Estimates, from a fitted model

# ML-estimated shear wave velocity [km·s⁻¹]; ML-estimated formation enthalpy [eV/atom]; ML-estimated bulk modulus [GPa]; ML-estimated room-temperature thermal conductivity [W/(cm K)]
TbNi0.9Co0.1P, 2.9 -1.24 120 0.107
K2Au2C5N5, 1.5 0.09 13.2 0.0173
VSb, 2.7 -0.22 84 0.088
K4B9Sb9, 2.4 0.00 33.1 0.080
BiVS2, 2.0 -0.76 68 0.0479
Au<sub>0.024</sub>Cu<sub>0.006</sub>As<sub>1.94</sub>Se<sub>2.94</sub>, 1.6 -0.15 18.7 0.0122
InCo<sub>4</sub>As<sub>9</sub>Ge<sub>3</sub> (Im-3), 3.0 -0.26 112 0.0316
CuIrSb, 2.1 -0.16 151 0.124
Tl<sub>2</sub>V, 1.5 0.17 57 0.0354
SrAg2Te2, 1.5 -0.83 42.4 0.0062
TiCoP, 4.5 -1.11 201 0.111
Ca2BeSb2, 2.6 -0.80 45.5 0.0204
MgSnSb<sub>2</sub>, 1.9 -0.21 43.9 0.0402
Ag3Sb0.73Si0.27S4, 1.5 -0.22 41.9 0.00316
Te<sub>3</sub>Ti, 1.7 -0.64 40.8 0.067
FeGe2Yb, 2.3 -0.50 96 0.0350
Ca0.95Ba0.05SO4 (Pnma), 3.0 -2.49 53 0.0311
CdEu2Sb2, 1.9 -0.97 41.1 0.0096
Nb<sub>2.99</sub>Si<sub>1.01</sub>, 3.4 -0.38 177 0.148
Fe<sub>0.25</sub>Co<sub>0.75</sub>SiO<sub>3</sub>, 3.7 -2.42 125 0.0326
FeRuP, 3.4 -0.49 221 0.060
RbHg<sub>2</sub>I<sub>5</sub>, 1.0 -0.66 11.5 0.00303
LiNdTe<sub>2</sub>, 1.9 -1.49 33.4 0.0137
Sn<sub>0.1</sub>Pd<sub>2.9</sub>In, 2.1 -0.50 153 0.380